Machine-learning estimates, not calculations

Formula	Symmetry	System	Functional	Remark	Result
c-Si	-	extra, interstitial silicon atom beside an extra, interstitial iron atom	ML-HSE06	shallow levels aren't counted	thermodynamic 0/-1 level above the valence band 1.1 eV
tetragonal SrTiO3	-	Hf-on-Sr substitution and the Mn_Ti substitutional defect on neighbouring sites	surrogate HSE06	shallow levels aren't counted	transition level above valence band (+1/0) 2.23 eV
zinc-blende SiGe	-	Pt-on-Si substitution and a single As atom replacing Ge on neighbouring sites, an ordered alloy	ML-predicted HSE06	shallow levels aren't counted	thermodynamic charge transition level (0/-1) from the valence band 0.7 eV
MgO	Fm-3m	substitutional Sc on the Mg sublattice next to a Cr atom at an interstitial site	ML-predicted HSE06	shallow levels aren't counted	thermodynamic charge transition level (0/-1) from the valence band 6.38 eV
polar orthorhombic HfO2	-	one Cd atom in place of a host Hf atom and an empty Hf lattice site side by side	surrogate HSE06	-	neutral complex dissociation energy 1.27 eV
cubic Y2O3	Ia-3	one Mg atom in place of a host Y atom next to interstitial N	estimated HSE06	-	energy lowering upon pairing, Mg_Y(-1) + N_i(-3) → Mg_Y–N_i(-4) -0.66 eV
zinc-blende CdTe	-	Ta occupying one Cd site and a vacancy left by a missing Cd atom side by side	ML-predicted HSE06	-	binding energy for E_F pinned at the conduction band's bottom 0.6 eV
wurtzite GaN	P63mc	F_N-O_i complex	ML-estimated HSE06	-	binding energy (positive if they attract) (F_N(+2) + O_i(-2) → F_N–O_i(0)) 4.31 eV
β-Si3N4	-	nearest-neighbor pair of Y replacing a Si atom and an Al_Si substitution	ML-predicted HSE06	-	defect-pair binding energy for Al_Si(0) + Y_Si(+1) → Al_Si–Y_Si(+1) 0.51 eV
zircon, ZrSiO4	-	vacancy-mediated Te_O (V_O partner) in the 0 charge state	estimated r2SCAN	-	migration barrier 4.18 eV
zinc-blende InP	-	B on In's site next to Se on P's site	ML-HSE06	-	complex binding energy, B_In(0) + Se_P(+1) → B_In–Se_P(+1) 0 eV
4H-SiC	-	1NN complex of one Cu atom in an interstitial position with S on the C sublattice	estimated HSE06	shallow levels aren't counted	+3/+1 transition level relative to the CBM (downward) 1.66 eV
zircon-type HfSiO4	-	P occupying one Hf site paired with one La atom in place of a host Hf atom at nearest-neighbour distance	estimated HSE06	shallow levels aren't counted	thermodynamic +2/+1 level above the valence band 0.07 eV
zincite (ZnO)	-	In_Zn substitution next to Sc substituting for Zn	ML-predicted HSE06	-	binding energy when E_F lies at the conduction band's bottom -0.45 eV
monoclinic ZrO2	P21/c	F_O-O_i pair	ML-predicted HSE06	-	binding energy (positive if they attract) (F_O(+1) + O_i(+1) → F_O–O_i(+2)) -0.15 eV
La2O3	P-3m1	phosphorus migration by the vacancy mechanism, hexagonal, on La's site, paired with a vacancy of La, charge -1	ML-r2SCAN	-	activation energy for migration 2.43 eV
SnO	-	C_int in the 0 charge state, tetragonal	estimated r2SCAN	-	migration barrier 1.31 eV
rutile SnO2	-	nearest-neighbour configuration of K substituting for Sn and one Nb atom in place of a host Sn atom	surrogate HSE06	-	binding energy (positive if they attract) (between neutral defects) 3.22 eV
2H-AlN	-	Be_Al substitutional defect in the first coordination shell of Cd on the Al sublattice	estimated HSE06	shallow levels aren't counted	+1/0 transition level relative to the CBM (downward) 5.38 eV
rhombohedral perovskite LaAlO3	-	In_Al-Y_Al pair	ML-HSE06	shallow levels aren't counted	transition level for +1/0 relative to the VBM 0.3 eV
fluorite CeO2	-	Si-on-O substitution with N substituting for O as its nearest neighbour	ML-estimated HSE06	shallow levels aren't counted	transition level for +3/+1 relative to the VBM 2.36 eV
zinc-blende ZnS	-	interstitial Sb atoms, q = +2	estimated r2SCAN	-	diffusion barrier 0.88 eV
bulk 2H-WSe2	-	F on Se's site next to Mg on W's site	surrogate HSE06	shallow levels aren't counted	ε(-1/-2) measured down from the conduction band edge 0.54 eV
θ-Al2O3	-	complex of K in place of one Al atom and the Al vacancy	ML-predicted HSE06	-	binding energy for K_Al(-2) + v_Al(-3) → K_Al–v_Al(-5) -1.23 eV
ZnSe	-	Mo(i) carrying total charge +4, zinc-blende	estimated HSE06	-	migration barrier 1.55 eV
bromellite (BeO)	-	first-neighbour pair formed by Y substituting for Be and the C-on-O substitution	ML-estimated HSE06	shallow levels aren't counted	transition level above valence band (+2/+1) 2.31 eV
anatase (TiO₂)	-	Te dopant on an O site neighboring the vanadium interstitial	surrogate hybrid DFT (HSE06)	shallow levels aren't counted	(7+/5+) defect level above the top of the valence band 1.3 eV
Ge	Fd-3m	Se interstitial with charge 0, diamond-cubic	ML-r2SCAN	-	migration energy 1.2 eV
rutile GeO2	-	complex of the Sb-on-Ge substitution and C at a site normally held by Ge at nearest-neighbour separation	ML-HSE06	shallow levels aren't counted	+1/-1 level, VBM-referenced 3.61 eV
HfZrO4	Pc	nearest-neighbor pair of K in place of one Hf atom and a B_Zr substitution, an ordered alloy	ML-HSE06	-	energy released by the reaction B_Zr(0) + K_Hf(-1) → B_Zr–K_Hf(-1) 2.02 eV
zinc-blende GaAs	-	Cl on As's site next to Hf on Ga's site	ML-estimated HSE06	shallow levels aren't counted	charge transition level (0/-1) below the conduction band minimum 0.09 eV
InGaZnO4	P2/m	complex of Cd at a Ga site and a Ga atom occupying a Zn site, an ordered alloy	ML-predicted HSE06	-	binding energy (attraction positive) for Cd_Ga(-1) + Ga_Zn(+1) → Cd_Ga–Ga_Zn(0) 0.46 eV